Surrogate-model predictions

formula, functional, remark, work of separation [J/m²]
V3Si(100) [Pm-3n]/TaIr3(111) [Pm-3m] stack, estimated r2SCAN+rVV10, -, 5.26
TiH2(112) [I4/mmm]/BeO2H2(001) [P212121] stack, estimated r2SCAN+rVV10, this method failed a lab check: work of separation, 0.82
NiAs(10-11) [P63/mmc]/CoPt(101) [P4/mmm] stack, estimated r2SCAN+rVV10, -, 2.91
BeTe(110) [F-43m]/Ca3SnO(110) [Pm-3m] stack, estimated r2SCAN+rVV10, -, 0.5
Tl(0001) on top of VSi-terminated V3Si(001) (A15 structure), estimated r2SCAN+rVV10, "this method has passed no lab check, and failed one on pairs that react", 1.89
BaMoO3(110) [Pm-3m]/YNbO4(010) [C2/c] stack, estimated r2SCAN+rVV10, this method failed a lab check: work of separation, 1.21
Sn(100) [I41/amd]/V3S(110) [I-42m] stack, estimated r2SCAN+rVV10, -, 1.93
Mg(10-10) [P63/mmc]/ScGe2(010) [Cmcm] stack, estimated r2SCAN+rVV10, -, 1.95
GeO2(100) [P42/mnm]/RbF(100) [Fm-3m] stack, estimated r2SCAN+rVV10, -, 0.22
Fm-3m Pb(100) on R-3m MgCN2(01-12), estimated r2SCAN+rVV10, this method failed a lab check: work of separation, 0.34
TlCl(110) [Pm-3m]/AlGaN2(100) [Pmc21] [wurtzite (11-20)] stack, estimated r2SCAN+rVV10, -, 0.62
BP(100) [F-43m]/CuSbS2(001) [Pnma] stack, estimated r2SCAN+rVV10, -, 1.61
Cu(111) on Sn-ended Zr2SnC(0001) (211 MAX structure), estimated r2SCAN+rVV10, "this method has passed no lab check, and failed one on pairs that react", 2.67
Mo(100) [Im-3m]/Ca4Al6O13(100) [I-43m] stack, estimated r2SCAN+rVV10, this method failed a lab check: work of separation, 1.99
Pd(111) [Fm-3m]/HfO2(111) [Fm-3m] stack, estimated r2SCAN+rVV10, this method failed a lab check: work of separation, 1.23
TiH2(101) [I4/mmm]/Sr2Si(100) [Pnma] stack, estimated r2SCAN+rVV10, this method failed a lab check: work of separation, 0.78
Pa(110) [I4/mmm]/NbGe2(0001) [P6222] stack, estimated r2SCAN+rVV10, -, 3.43
AlAs(111)B [F-43m]/GaAs(111)B [F-43m] stack, estimated r2SCAN+rVV10, -, 1.57
Ag(001) on top of LiYF4(112) (scheelite structure), estimated r2SCAN+rVV10, this method failed a lab check: a work of adhesion's change between two substrates, 0.38
Mg(10-10) [P63/mmc]/Be(0001) [P63/mmc] stack, estimated r2SCAN+rVV10, -, 1.75
Ag2O3(010) [Fdd2]/CaGe2O5(10-1) [P-1] stack, estimated r2SCAN+rVV10, -, 2.09
P-31m SrSb2O6(11-20) on Pnma BaCO3(001), estimated r2SCAN+rVV10, -, 0.55
Mo(110) [Im-3m]/NdNbO4(010) [C2/c] stack, estimated r2SCAN+rVV10, this method failed a lab check: work of separation, 1.65
InSe(0001) [P63/mmc]/CaSO4(001) [Cmcm] stack, estimated r2SCAN+rVV10, -, 0.22